Approximate values: calculated results with some random noise added.

For La on Hf's site next to Mg on Hf's site in monoclinic HfO2 (P21/c) (remark: the host may rearrange around La_Hf–Mg_Hf(0)), the approximate HSE06 binding energy of the complex for La_Hf⁰ + Mg_Hf⁰ → (La_Hf–Mg_Hf)⁰ (energy released on pairing) is 1.4 eV.
Here the binding energy of the complex for Va_O²⁺ + Hᵢ⁺ → (Va_O–Hᵢ)³⁺ (energy released on pairing) for a complex of the H interstitial and a vacant O site (Hᵢ–Va_O) in indium gallium zinc oxide (InGaZnO₄) (P2/m, monoclinic, an ordered alloy) (remark: v_O–H_i(+3) may not be converged) is given by approximate r2SCAN as about -0.38 eV.
Estimated binding energy of the complex for E_F = E_v + E_g/2 (energy released on pairing) for a complex of the H interstitial and a vacant W site (Hᵢ–Va_W) in tungstenite (tungsten(IV) sulfide) (P6₃/mmc, hexagonal) (approximate HSE06): about 2.2 eV.
Turning to a complex of an O self-interstitial and a substitutional Hf impurity at the In site (Oᵢ–Hf_In) in bixbyite diindium trioxide (Ia3̄, cubic), the approximate HSE06 binding energy of the complex for n-type limit, E_F = E_c (energy released on pairing) amounts to 1.54 eV.
The value we adopt for the approximate r2SCAN binding energy of the complex for Al_B⁰ + C_N⁺ → (Al_B–C_N)⁺ (energy released on pairing) of Al on B's site next to C on N's site in h-BN (P63/mmc) is 0.24 eV.
